Machine-learning estimates for real and hypothetical materials (not simulated directly):

When K3Ac2BiSe6 (C2/m) is calculated with ML-HSE, the predicted direct band gap is 3.4 eV.